crystal & space group & method & result \\
\hline
Sn$_8$MgLa$_5$ & #82 & ML-r2SCAN+rVV10 & lowest Drude plasma frequency 1.62 eV \\
corundum-type In$_2$O$_3$(01$\bar{1}$2) covered by NiAl(110) & - & ML-r2SCAN+rVV10 & metal–substrate distance 1.68 Å \\